Machine-learning estimates, not calculations

## TiSe(10-10) on top of V(100)
ML-predicted r2SCAN+rVV10 results
interface separation energy: 2.87 J/m^2